Task: estimate the ML-r2SCAN+rVV10 result for a neutral Mn vacancy defect (Vac_{Mn}) in C4H20MnN4Sb2 (C2/c) (manganese chemical potential at its upper limit).
Answer: defect formation energy 2.35 eV

Q: What does ML-r2SCAN and r2SCAN+rVV10 give for niobium trisulphide (P-1)?
A: The static permittivity is 10.9.

Q: What does ML-r2SCAN+rVV10 give for Ba4As2Te (Cc)?
A: The mean electron mass is 0.73 m_e.

Q: What does ML-r²SCAN give for YPt2CuSi2 (P-3m1)?
A: The shear modulus is 47.4 GPa.

Q: What does ML-r2SCAN+rVV10 give for glassy As4P4Se92 (remark: a learned potential made the glass)?
A: The formation energy is 0.09 eV/atom.

Q: What does an ML model of the study of adsorption in HSE06+D4 (starting from r2SCAN's structures) give for a (1 1 4)-oriented Zn5Fe3 surface (P4/mmm)?
A: The adsorption energy of H by HSE06+D4 is -0.64 eV.

Q: What does ML-HSE06 + SOC give for Ge/GaAs0.3125P0.4375Sb0.25 on GaAs(001) (remark: this method failed a lab check)?
A: The electron barrier from the first layer into the second is 0.26 eV.

Q: What does ML-HSE06 + SOC give for the In0.375Ga0.625As0.875Sb0.125/In0.5625Al0.1875Ga0.25As heterojunction grown on InP(001) (remark: this method failed a lab check)?
A: The electron barrier from the first layer into the second is 0.12 eV.

Task: estimate the ML-r2SCAN+rVV10 result for cubic ScNi2 (111) on a hexagonal YCo5 (0001) substrate (remark: this method failed a lab check).
Answer: work of separation 4.81 J/m²

Q: What does ML-HSE give for C7H7N2NdO8 (P-1) (remark: 4f levels left out)?
A: The estimated band gap is 4.42 eV.

Q: What does ML-r²SCAN give for a (0 1 2)-oriented TlLiO surface (Pmmn) (from the bulk band edges)?
A: The ionization energy is 4.07 eV.

Q: What does ML-r²SCAN give for a neutral O vacancy defect (Vac_{O}) in Ta4Ti4Sr5K3O24 (P4/mmm) (oxygen chemical potential at its upper limit)?
A: The defect formation energy is 5.71 eV.

Q: What does an ML model of a dielectric-dependent hybrid + SOC give for the β-Al0.5In0.25Ga1.25O3/β-AlInxGa1−xO3 (x = 0.5) heterojunction grown on β-Al1.25In0.5Ga0.25O3(010) (remark: this method failed a lab check)?
A: The hole barrier from the first layer into the second is 0.16 eV.

Q: What does ML-r²SCAN give for a (1 0 -2)-oriented CoLa2As4 surface (Pm)?
A: The surface energy is 0.87 J/m2.

Task: estimate the ML-r²SCAN result for MgYSi2 (P-6).
Answer: plasma frequency 2.80 eV

Q: What does ML-DD-RSH-CAM give for a Sb vacancy defect (Vac_{Sb}) in GaCo2Ta2Sb (I-42d) (remark: further charges may be stable)?
A: The transition level above valence band (+1/0) is 0.80 eV.

Q: What does ML-r²SCAN give for Be in Ni at 900 K?
A: The free energy of segregation to grain boundaries is -0.37 eV.

Q: What does ML-r2SCAN+rVV10 give for P42/mnm IrO2(101) on Pbcn W2C(010) (remark: this method failed a lab check)?
A: The work of separation is 4.88 J/m².

Q: What does ML-r²SCAN give for Sr2Cs2Al (C2/m)?
A: The shear modulus is 4.43 GPa.

Task: estimate the ML-r2SCAN+U result for Y2TaCO6 (Pnma).
Answer: estimated band gap 1.36 eV

Q: What does ML-r2SCAN with HSE06 band edges give for Ti4P3 on AlGaN2(0001) (remark: this method failed a lab check)?
A: The electron barrier is 1.06 eV.

Task: estimate the ML-HSE06 + SOC result for the In0.1875Al0.125Ga0.6875N/AlxGa1−xN (x = 0.9375) heterojunction grown on In0.125Ga0.875N(0001) (remark: this method failed a lab check).
Answer: hole barrier from the first layer into the second 0.43 eV

Q: What does ML-r2SCAN with HSE06 band edges give for LaIr2 on AlGaN2(000-1) (remark: this method failed a lab check)?
A: The electron barrier is 2.43 eV.

Q: What does ML-r²SCAN give for Sc in Cu at 650 K?
A: The free energy of segregation to grain boundaries is -0.81 eV.

Task: estimate the ML-r²SCAN result for a (01-13)-oriented Ga7As2 surface (P-3m1).
Answer: work function 4.31 eV

Q: What does ML-r2SCAN, quasi-harmonic to first order give for Ag4Cu8TiEr2 (I-42m)?
A: The mean linear thermal expansion at 300 K by r2SCAN is 15.5 10⁻⁶/K.

Task: estimate the ML-r2SCAN+U result for Mg7Ra2F18 (P-1).
Answer: shear modulus 39.8 GPa

Q: What does ML-r2SCAN+rVV10 give for AuIn2 (111)/1L PtSe2?
A: The unrelaxed work of separation is 0.58 J/m².

Task: estimate the ML-r²SCAN result for a (1 1 1)-oriented ZrPd2Si surface (Fm-3m).
Answer: surface energy 1.37 J/m2

Task: estimate the ML-r²SCAN result for a (0 1 0)-oriented Sr5NaGeSe5 surface (Pm).
Answer: surface energy 0.43 J/m2

Task: estimate the ML model of a learned potential result for glassy Si0.58Sc0.42O1.11N0.453.
Answer: density 3.09 g/cm³

Task: estimate the ML-r2SCAN+rVV10 result for CaBeSi2As4 (I-4).
Answer: mean electron mass 0.44 m_e